Neural-network predictions.

ML-DFT-r2SCAN run on anti-PbCl2-type Cs2Se, (001) surface plane finished: ionization potential (IP) = 2.7 eV
ML-DFT-r2SCAN run on Rb3La4Si12Ru (space group P2_1/c), neutral vacancy on the Ru sublattice (VRu), in the ruthenium-rich limit finished: ΔEf = 2.6 eV
ML-DFT-r2SCAN run on film of crystalline AlW on Al2O3 (remark: a learned potential made the glass; this method failed a lab check) finished: effective work function = 3.9 eV
ML-DFT-HSE06 run on La2AuTaO7 (space group Pc) finished: high-frequency dielectric constant = 4.7
an ML model of the study of adsorption in HSE06+D4 (starting from r2SCAN's structures) run on TiO2 (space group Pnma), (001) surface plane finished: energy change on fluorine adsorption using the HSE06 hybrid functional with Grimme's D4 dispersion = 1.8 eV
ML-DFT-r2SCAN run on Ca3WN4 (space group Pmn2_1) finished: electron band mass = 1.8 m₀
ML-r2SCAN+U run on AgVNO5 (space group P2_1/c) finished: estimated VBM–CBM gap = 1.5 eV
ML-r2SCAN with hybrid band edges run on amorphous Nb0.6Hf0.4O2.3 on GaN (remark: a learned potential made the glass; this method failed a lab check) finished: CBM of Nb0.6Hf0.4O2.3 relative to GaN = 1.0 eV
ML-DFT-r2SCAN run on Ba2ZnZrS5 (space group Cmc2_1), (010) surface plane, from the bulk band edges finished: ionization potential (IP) = 6.2 eV
ML-r2SCAN+rVV10 run on Na2CaMg2HfN4 (space group P-3m1), (11-22) surface finished: γ_surf = 1.0 J/m²
ML-r2SCAN+U run on FrY(CO3)2 (space group C2/c), at T = 300 K finished: phonon thermal conductivity of the isotopically pure crystal = 1.3 W/mK
an ML model of the study of a defect (r2SCAN+rVV10, against HSE06's band edges) run on Mg4Se3S (space group R3m), S-site N (NS) (remark: further charges may be stable) finished: defect formation enthalpy at mid-gap EF under the growth conditions most favourable to the defect = 1.4 eV
ML-DFT-r2SCAN run on BaCa2 (space group Immm), (103) surface finished: E_ads of NH3 (r2SCAN) = -0.8 eV
ML-r2SCAN+rVV10 with HSE06 band edges run on Pnma Ru2Si(010) on Fm-3m BaS(100) (remark: this method failed a lab check) finished: Schottky barrier height for electrons = 0.6 eV
ML-r2SCAN on a learned potential's paths run on CsCa2GeAs3 (space group I-42d), Ca vacancy migration, ion charge: 2, path: the easiest finished: activation barrier for hopping = 0.7 eV
an ML model of a dielectric-dependent hybrid + spin-orbit coupling run on LaInO3/SrZrO3 heterojunction on a (001) Ba0.5Pb0.5Ti0.25Zr0.75O3 substrate (remark: this method failed a lab check) finished: VBM of LaInO3 relative to SrZrO3 = 0.7 eV
ML-r2SCAN+rVV10 run on Cu2CSe3 (space group P-1), (111) surface plane finished: γ_surf = 0.3 J/m²
ML-HSE06 on a learned potential's paths run on Li3Fe2O5 (space group C2/c), Fe vacancy migration, ion charge: 3, path: the easiest finished: activation barrier for hopping = 1.5 eV
ML-DFT-r2SCAN run on Er2CrSi4Mo3 (space group I4/mmm) finished: formation energy from the elements = -0.6 eV/atom
ML-r2SCAN+rVV10 with HSE06 band edges run on film of GaGeTe(0001) on La2Pd2O5(100) finished: VBM of GaGeTe relative to La2Pd2O5 = 1.1 eV
ML-DFT-r2SCAN run on KTbO2 (space group P6_3/mmc), at T = 300 K finished: phonon thermal conductivity of the isotopically pure crystal = 9 W/mK
ML-r2SCAN+rVV10 run on Bi (space group R-3m), dilute Ru solute finished: E_sol relative to the pure solute element = 2.4 eV
ML-DFT-r2SCAN run on Rb2CrPb3O7 (space group P2_13) finished: compression modulus = 25 GPa
ML-DFT-HSE06 run on Ti3Pt4Bi2Sn2 (space group R3), (0001) surface plane, from the bulk band edges finished: ionization potential (IP) = 4.4 eV